1. ZrRh3 on BAs(110): ML-r²SCAN with HSE06 band edges (remark: this method failed a lab check) electron Schottky barrier 1.47 eV
2. film of Y$_5$Sn$_3$ on 4H-SiC(000-1): ML-r²SCAN with HSE06 band edges (remark: this method failed a lab check) electron Schottky barrier 1.72 eV
3. TiNi2Ga on α-Ga2O3(11-20): ML-r²SCAN with HSE06 band edges (remark: this method failed a lab check) electron Schottky barrier 0.44 eV
4. film of nickel monoboride on zinc oxide (000-1): ML-r²SCAN with HSE06 band edges (remark: this method failed a lab check) electron Schottky barrier -0.12 eV
5. film of CaAu$_5$ on aluminum nitride (000-1): ML-r²SCAN with HSE06 band edges (remark: this method failed a lab check) electron Schottky barrier 2.54 eV
6. film of MgIn on 6H-SiC(0001): ML-r²SCAN with HSE06 band edges (remark: this method failed a lab check) electron Schottky barrier 1.12 eV
7. film of ScRe$_2$ on β-Ga$_2$O$_3$(001): ML-r²SCAN with HSE06 band edges (remark: this method failed a lab check) electron Schottky barrier -0.02 eV
8. Er3Si5 on AlGaN2(0001): ML-r²SCAN with HSE06 band edges (remark: this method failed a lab check; 4f levels left out) electron Schottky barrier 1.46 eV
9. film of Ti$_5$Ge$_3$ on silicon(110), with As segregation: ML-r²SCAN with HSE06 band edges (remark: this method failed a lab check) electron Schottky barrier 0.29 eV
10. film of HfSn on c-BN(001): ML-r²SCAN with HSE06 band edges (remark: this method failed a lab check) electron Schottky barrier 3.09 eV
11. YZn on β-Ga2O3(010): ML-r²SCAN with HSE06 band edges (remark: this method failed a lab check) electron Schottky barrier 0.06 eV
12. film of triiron silicide on silicon(001): ML-r²SCAN with HSE06 band edges (remark: this method failed a lab check) electron Schottky barrier 0.51 eV